Estimated by a model fitted to DFT

formula	method	remark	work of separation [J m⁻²]
F-43m NbFeSb(100) on top of Pnnm CaCl₂(010)	ML-estimated r²SCAN+rVV10	-	0.75
R-3m LiPb(01-12) on top of P4/nmm BaHCl(001)	ML-estimated r²SCAN+rVV10	this method failed a lab check: work of separation	0.3
Pbcn W2C(010) on P63/mmc Na3Sb(0001)	ML-estimated r²SCAN+rVV10	this method failed a lab check: work of separation	1.44
Cmc21 Bi2SiO5(100) on R-3 CaSnO3(10-14)	ML-estimated r²SCAN+rVV10	-	1.55
P6₃/mmc CuScO₂(11-20) on top of P4/nmm NdSF(001)	ML-estimated r²SCAN+rVV10	-	1.01
P4/mmm NbRu(101) on top of P4₁2₁2 TeO₂(100)	ML-estimated r²SCAN+rVV10	this method failed a lab check: work of separation	3.58
P6₃/mmc Ta₂GaC(0001) on top of Fm-3m ZrB₁₂(111)	ML-estimated r²SCAN+rVV10	-	7.92
P6/mmm YCu₅(10-10) on top of Fm-3m GeTe(111)	ML-estimated r²SCAN+rVV10	this method failed a lab check: work of separation	2
R-3 ZnSnF₆(01-12) on top of R-3c Ga₂O₃(01-12)	ML-estimated r²SCAN+rVV10	-	1.03
Pm-3m Ni3Si(100) on I4/mcm Fe2B(001)	ML-estimated r²SCAN+rVV10	-	5.94
Ir(001) on YB₆(111)	ML-estimated r²SCAN+rVV10	this method has passed no lab check, and failed one on pairs that react	3.86
Pmmn Ag3Sn(001) on Fm-3m Co(111)	ML-estimated r²SCAN+rVV10	-	2.37
Fm-3m PbSe(100) on top of P4₂/mnm FeGa₃(001)	ML-estimated r²SCAN+rVV10	-	0.95
Fm-3m NdTe(100) on top of Fd-3m Ge(100)	ML-estimated r²SCAN+rVV10	this method failed a lab check: work of separation	1.15
F-43m GaSb(110) on top of F-43m SiGe(110)	ML-estimated r²SCAN+rVV10	-	1.45
Cmcm Y3Ge4(001) on I4/m Ti5Te4(100)	ML-estimated r²SCAN+rVV10	-	0.74
P-6m2 LiPd(10-11) on Fm-3m Co2FeAl(110)	ML-estimated r²SCAN+rVV10	-	2.83
Fm-3m ScB₁₂(111) on top of Im-3m Cs(100)	ML-estimated r²SCAN+rVV10	-	1.18
F-43m ZnS(100) on P-31m BaSb2O6(10-12)	ML-estimated r²SCAN+rVV10	-	1.48
R-3m NaRhO2(0001) on Cmc21 Ge2ON2(110)	ML-estimated r²SCAN+rVV10	-	1.39
Pm-3m TiIr₃(110) on top of Fm-3m LaMg₃(100)	ML-estimated r²SCAN+rVV10	-	4.25
P31c Si₃N₄(10-10) on top of Fm-3m CeO₂(110)	ML-estimated r²SCAN+rVV10	-	2.41
R-3c Al₂O₃(01-12) on top of R-3m MgCN₂(01-12)	ML-estimated r²SCAN+rVV10	-	0.95
Im-3m Fe(110) on top of Fm-3m PbS(100)	ML-estimated r²SCAN+rVV10	this method failed a lab check: work of separation	2.15
F-43m ZnS(110) on top of Fddd Sc₂S₃(001)	ML-estimated r²SCAN+rVV10	-	1.19
Im-3m Cr(100) on top of Fm-3m CdO(100)	ML-estimated r²SCAN+rVV10	this method failed a lab check: work of separation	1.98
P6₂22 TaGe₂(10-11) on top of Fm-3m LaH₂(111)	ML-estimated r²SCAN+rVV10	-	2.21
I4/mmm In(101) on top of I-4 Zr₃Te(100)	ML-estimated r²SCAN+rVV10	-	2.18
I4/mcm W₂B(001) on top of I4/mmm Ca₂ZnN₂(001)	ML-estimated r²SCAN+rVV10	this method failed a lab check: work of separation	2.44
P63/mmc Co(10-10) on F-43m InP(111)B	ML-estimated r²SCAN+rVV10	this method failed a lab check: work of separation	2.7
I4₁/amd MoB(001) on top of P6/mmm TaB₂(10-12)	ML-estimated r²SCAN+rVV10	-	4.55
Fm-3m TaC(100) on top of Fm-3m YP(100)	ML-estimated r²SCAN+rVV10	-	1.13